trigonal Rb24La7YSb16O48 in No. 164; ML-HSE06, on the structure from r²SCAN; electronic part of the relative permittivity (ε_el): 3.2